Rough figures, taken from calculations and perturbed at random

[approximate HSE06] monoclinic HfO2 in P21/c, F_O-Sc_Hf pair: neutral binding energy = 5.08 eV